A fitted model's guesses (not first-principles results)

| Formula | Symmetry | System | Method | Result |
|---|---|---|---|---|
| Mo on ZnO(0001) | - | - | ML-r2SCAN | interface energy per unit area -0.24 J/m² |
| MnSb2F12 | #2 | migration of the Mn vacancy, ion charge: 2, path: the easiest | ML-HSE06 on a learned potential's paths | migration barrier 1.56 eV |
| SnSe2 monolayer contacted by Au (100) | - | - | ML-r²SCAN+rVV10 | ideal work of separation (unrelaxed) 0.96 J/m² |
| NdCoSb3 | #57 | - | ML-r2SCAN | G-modulus 42.7 GPa |